Estimated by a model fitted to DFT

According to surrogate r²SCAN+rVV10, tetragonal NbRu(111) with a cubic Fe(110) overlayer has a work per unit area to separate the interface into two free surfaces of 4.51 J/m^2.